Estimates, from a fitted model

# ML-estimated energy gap [electron-volts]; ML-estimated room-temperature thermal conductivity [W/mK]; ML-estimated point of fusion [kelvin]; ML-estimated shear modulus [GPa]
InH4C2S2N3 | 3.4 1.6 490 7.2
B5NiO10Tm | 4.6 5.5 1557 110
Rb2Sb4Se7 | 1.4 0.73 794 10
GaS3Si | 3.0 2.8 1048 20
Si0.62Sn0.38S | 1.7 1.7 984 19
monoclinic CaNd2O6Zr [P2_1/c] | 5.0 2.6 2622 73
K0.94BaNa0.06PS4 | 3.9 1.1 1146 12
Co2.48Ni0.52O4 | 1.3 7.7 1736 69
La0.81Y0.19H3 | 2.1 3.3 1298 43
Nd4Se3S4 | 1.7 1.6 1742 35
trigonal AgS2Tl [P-31m] | 1.3 1.0 865 14
Na2In2Ge0.25Si0.75S6 | 3.2 1.3 1043 12
cubic Rb1.8Cs0.2O [Fm-3m] | 2.3 1.0 855 9
Ge2O3Te | 2.8 5.4 1065 20
Ca2O8V2Zn | 3.1 2.0 1434 34
hexagonal Lu2O17Sr6Ti4 [P6_3/mmc] | 3.6 2.3 2210 80
Tl2Cd2Se3O12 [P213] | 3.8 1.3 933 18
K3Bi2Cl9 | 3.1 0.48 775 7.8
HoTlTeS | 1.4 1.0 1510 23
Ti1.015S1.99O0.01 | 0.78 5.7 1422 28
In0.06Sn0.94S | 1.1 1.0 1027 19
Al2Co3O8 | 2.0 10 1860 100
HfGeTe3O10 | 4.3 1.6 1232 32
K2Ba2S3O12 | 7.7 1.5 1144 20